Estimates, from a fitted model

Meanwhile, the ML-estimated formation energy of Ag₂W₂SO₉ is -1.54 eV/atom.
The room-temperature ML-estimated band gap of Al₀.₁₂B₀.₃₈In₀.₄₅Ga₀.₀₅P comes to 0.69 electron volts.
-- ML-estimated coefficient of linear thermal expansion of tetragonal Cu₇P [I4/mmm] is 16.0 ppm/K
At room temperature the ML-estimated coefficient of thermal expansion of CsLu(TeO₄)₂ is approximately 11.1 ppm/°C.
The ML-estimated fundamental band gap of Hg₃BiSe₄Cl takes the value 1.85 eV.
Y₀.₂Sm₀.₈AgAs₂? ML-estimated Debye temperature is 295 K.
Nominal ML-estimated cell parameter c of tetragonal InTeRhSe₆ (P4₂nm): 11.53 angstroms
Sample: hexagonal La₉Sb₁₆Cl₃ (space group P6₃/m). Known ML-estimated highest zone-centre phonon frequency: 5.79 THz.
The ML-estimated band gap of Ba₃Gd₂(AsS₄)₄ is close to 2.35 eV.
Panel (b): cubic Ga₀.₈Sn₀.₂S (space group Fm3̄m), room-temperature ML-estimated in-plane lattice constant 5.83 Å.
TeBr — ML-estimated thermal conductivity κ: 0.9 W m⁻¹ K⁻¹
Summary
Cu2.03Zn1.01Cd0.03Ge0.66Si0.31Se4
ML-estimated band gap: 1.6 electronvolts
Typical value at room temperature, ML-estimated fundamental gap of Ag₂SbBr₅: 2.52 eV
cubic Zn(NO₃)₂ (Pa3̄) (ML-estimated refractive index: 1.58)
Assume the ML-estimated electrical resistivity ρ of hexagonal Ti₀.₇₂Zr₀.₂₈ (P6₃/mmc) is 38 μΩ cm.
RT ML-estimated band-gap energy of BaNa2SiO4: 5.6 eV